According to ML-r2SCAN, Sr3Zr4TaO8 (R-3m) has a wavelength (dip in reflectance) of 480 nm.
According to ML-r2SCAN, Pr3CoC4 (C2/m) has a wavelength (dip in reflectance) of 463 nm.
At the ML-r2SCAN level, Sc3V7In4 (C2/m) shows a wavelength (dip in reflectance) of 512 nm.
According to ML-r2SCAN, Sr5Zn4Al (P4/mmm) has a wavelength (dip in reflectance) of 696 nm.
At the ML-r2SCAN level, Ba8Zn3CuGe4Pt24 (C2/m) shows a wavelength (dip in reflectance) of 602 nm.
At the ML-r2SCAN level, NbAu2Mg (P4/mmm) shows a wavelength (dip in reflectance) of 530 nm.
According to ML-r2SCAN, YCu6Ga6 (Immm) has a wavelength (dip in reflectance) of 616 nm.
At the ML-r2SCAN level, Hf2BiS (P63/mmc) shows a wavelength (dip in reflectance) of 474 nm.
At the ML-r²SCAN+rVV10 level, Ca3Ta3PdAu (P-62m) shows a wavelength (dip in reflectance) of 514 nm.
According to ML-r²SCAN+rVV10, MgSnBi2 (I-42d) has a wavelength (dip in reflectance) of 583 nm.
At the ML-r2SCAN level, NiZn2Se4 (Fd-3m) shows a wavelength (dip in reflectance) of 474 nm.
At the ML-r²SCAN+rVV10 level, Cs4Ca2Cu3Sb8Pd3 (P-4m2) shows a wavelength (dip in reflectance) of 555 nm.
According to ML-r2SCAN, CaY3Zn4 (P4/mmm) has a wavelength (dip in reflectance) of 504 nm.
According to ML-r²SCAN+rVV10, La4PSeS2 (P2/m) has a wavelength (dip in reflectance) of 612 nm.
According to ML-r2SCAN, Pr3Ir4Si4 (Immm) has a wavelength (dip in reflectance) of 488 nm.
At the ML-r2SCAN level, Pu3MgO (Pm-3m) shows a wavelength (dip in reflectance) of 474 nm.